Estimates for ideal, clean interfaces

Within ML-estimated r2SCAN+rVV10, I41/amd Mo2N(101) on Fm-3m Na2S(110) (remark: this method failed a lab check: work of separation) is found to have a work of separation of 1.5 J/m².
Within ML-estimated r2SCAN+rVV10, the InTe(110) (Fm3̄m)/SnO₂(101) (P4₂/mnm) interface (remark: this method failed a lab check: work of separation) is found to have a work of separation of 1 J/m².
the CuPN₂(101) (I4̄2d)/PbCl₂(100) (Pnma) interface was studied in ML-estimated r2SCAN+rVV10, where its work of separation equals 0.9 J/m².
the Ba₃SnO(111) (Pm3̄m)/YNi₂(111) (Fd3̄m) interface was studied in ML-estimated r2SCAN+rVV10, where its work of separation equals 1.9 J/m².
R-3 CaSnO3(0001) on P-3m1 Pr2O2S(0001) was studied in ML-estimated r2SCAN+rVV10, where its work of separation equals 0.8 J/m².
Within ML-estimated r2SCAN+rVV10, the LuS(100) (Fm3̄m)/RbI(100) (Fm3̄m) interface (remark: this method failed a lab check: work of separation) is found to have a work of separation of 0.3 J/m².
Within ML-estimated r2SCAN+rVV10, the Pr(0001) (P6₃/mmc)/GaPO₄(0001) (P3₁21) interface (remark: this method failed a lab check: work of separation) is found to have a work of separation of 2.9 J/m².
the TaN(112̄0) (P6̄m2)/W(110) (Im3̄m) interface was studied in ML-estimated r2SCAN+rVV10, where its work of separation equals 4.5 J/m².
the SnF₃(100) (Fm3̄m)/BaAgP(101̄0) (P6₃/mmc) interface was studied in ML-estimated r2SCAN+rVV10, where its work of separation equals 0.9 J/m².
the MoSi₂(110) (I4/mmm)/K₂PdCl₄(111) (P4/mmm) interface was studied in ML-estimated r2SCAN+rVV10 (remark: this method failed a lab check: work of separation), where its work of separation equals 1.4 J/m².
Hf(0001) deposited on Zr-terminated ZrB₂(0001) was studied in ML-estimated r2SCAN+rVV10 (remark: this method has passed no lab check, and failed one on pairs that react), where its work of separation equals 3.9 J/m².
Within ML-estimated r2SCAN+rVV10, the Re(101̄1) (P6₃/mmc)/Ag₃Sn(001) (Pmmn) interface is found to have a work of separation of 3.3 J/m².
the NiAl(110) (Pm3̄m)/NaInSe₂(112̄0) (R3̄m) interface was studied in ML-estimated r2SCAN+rVV10 (remark: this method failed a lab check: work of separation), where its work of separation equals 1.4 J/m².
the InGaSb₂(112) (P4̄m2) [zincblende (110)]/PtS₂(0001) (P3̄m1) interface was studied in ML-estimated r2SCAN+rVV10, where its work of separation equals 0.2 J/m².
the LaZn(100) (Pm3̄m)/MgGeN₂(010) (Pna2₁) interface was studied in ML-estimated r2SCAN+rVV10 (remark: this method failed a lab check: work of separation), where its work of separation equals 2.8 J/m².
the Ta₂C(0001) (P3̄m1)/SrH₂(100) (Pnma) interface was studied in ML-estimated r2SCAN+rVV10 (remark: this method failed a lab check: work of separation), where its work of separation equals 1.9 J/m².
Within ML-estimated r2SCAN+rVV10, the RhSi(111) (P2₁3)/CoSi₂(111) (Fm3̄m) interface is found to have a work of separation of 4 J/m².
the HfC(100) (Fm3̄m)/TbN(100) (Fm3̄m) interface was studied in ML-estimated r2SCAN+rVV10 (remark: this method failed a lab check: work of separation), where its work of separation equals 1.4 J/m².
Within ML-estimated r2SCAN+rVV10, Ca(111) on MgGa2O4(001) (spinel structure) (remark: this method failed a lab check: a work of adhesion's change between two substrates) is found to have a work of separation of 1.5 J/m².
Within ML-estimated r2SCAN+rVV10, the KYS₂(0001) (R3̄m)/AgInS₂(110) (I4̄2d) interface is found to have a work of separation of 0.3 J/m².
Within ML-estimated r2SCAN+rVV10, Pnna GeAsSe(001) on P63/mmc BaAgSb(10-10) is found to have a work of separation of 0.6 J/m².
the YB₄(100) (P4/mbm)/BaH₂(001) (Pnma) interface was studied in ML-estimated r2SCAN+rVV10 (remark: this method failed a lab check: work of separation), where its work of separation equals 2.5 J/m².
Within ML-estimated r2SCAN+rVV10, Pm-3m TiRu(110) on P-3m1 PtS2(0001) (remark: this method failed a lab check: work of separation) is found to have a work of separation of 2.5 J/m².
the ZrTe₃(001) (P2₁/m)/MnPt(001) (P4/mmm) interface was studied in ML-estimated r2SCAN+rVV10, where its work of separation equals 1.9 J/m².